These calculated values have been blurred a little, so none is exact.

Approximate DFT-r2SCAN | Cr solute in Pt at 900 K | segregation energy at the deepest site | -0.27 eV
[approximate DFT-r2SCAN] The segregation energy at the deepest site for Ti solute in Ru at 650 K is about -0.48 eV.
At the approximate DFT-r2SCAN level, the segregation energy at the deepest site for Mo solute in Pt at 700 K is -0.50 eV.
The short answer is that the approximate DFT-r2SCAN segregation energy at the deepest site for O solute in Mo at 900 K is -2.69 eV.
The approximate DFT-r2SCAN data give the segregation energy at the deepest site for K in Cu at 500 K as -2.2 eV.
